Estimates, from a fitted model

For each compound: ML-estimated elastic constant C11 [gigapascals]; ML-estimated highest zone-center phonon frequency [cm⁻¹]; ML-estimated volume per atom [Å³/atom]; ML-estimated coefficient of thermal expansion [10⁻⁶/K]; ML-estimated heat of formation [eV/atom]
BiS3I6Br18Cl3: 12.9, 490, 35.2, 34.5, -0.31
HoOs1.8Ru0.2: 309, 280, 17.66, 7.6, -0.32
CsCdH3: 32.9, 1300, 19.37, 27.3, -0.15
DyGa2IO7: 154, 860, 13.67, 10.4, -2.1
Fe0.89Ni0.11: 195, 310, 11.92, 11.5, -0.01
As3Cd3Cu7: 131, 230, 15.51, 20.2, -0.08
OB: 221, 1500, 11.31, 9.8, -2.1
F: 6.3, 1100, 15.15, 44.1, -0.22
Yb3AsSe3: 118, 200, 25.0, 12.8, -1.8
Cu2.9492Al0.0818Ga0.827Be0.142: 166, 360, 12.31, 17.0, -0.11
Ru0.05Re0.95: 598, 160, 14.63, 6.1, -0.06
Tm4CoCd: 99, 190, 24.5, 12.7, -0.30
Mg0.23Cd0.77O: 225, 420, 12.21, 13.5, -1.7
LaV9S13: 140, 410, 16.71, 13.2, -1.3
Cd2Sb2P: 72, 290, 26.4, 12.0, -0.08
FOSm (P4/nmm): 220, 490, 14.18, 12.4, -4.2
MoNbNi: 359, 310, 14.68, 8.1, -0.17
Sr0.3Zn0.7Ru4Sb12: 170, 240, 23.1, 10.6, -0.25
Cr1.19Ni4.81 (Fm-3m): 275, 270, 11.08, 12.2, 0.00
Ge3K8O10: 70, 760, 17.86, 21.8, -2.0
Hf0.3Ti0.7B0.94: 430, 740, 11.42, 6.9, -0.9
Ba3Ta2N6O23: 57, 1400, 13.72, 21.6, -1.4
LuCo4Ba (P6/mmm): 112, 260, 17.35, 13.1, -0.09
Br6LiMgY: 39.9, 280, 28.1, 28.8, -2.0
C0.9975Ni0.0025: 1093, 1400, 5.73, 1.2, -0.03
F6Te (Im-3m): 15.8, 750, 15.62, 30.8, -2.0
Mn0.57Al3.43: 198, 410, 15.49, 16.4, -0.13
Al3GaSe2: 91, 370, 22.2, 12.2, -0.57
Co2O: 218, 470, 10.38, 12.2, -0.69
LaVInC: 177, 630, 18.87, 9.7, -0.44
Ga0.1Rh0.9: 390, 250, 13.80, 9.1, -0.13
Ca0.7Sr0.3Ni2O2C: 235, 1100, 12.05, 12.3, -1.3